ML estimates for materials that may not exist (not calculations)

When MgRuF6 (P-31c) is calculated with ML-DFT (r2SCAN), the predicted gap slope with log volume is -0.1 eV.